Learned estimates of DFT results for materials that may not exist (not calculations):

We ran ML-r²SCAN+rVV10 with HSE06 band edges on an Y dopant on a Ge site in monoclinic GeSeS (P2_1/c, #14) (remark: further charges may be stable) and found that its transition level above valence band (0/-1) is 0.88 eV.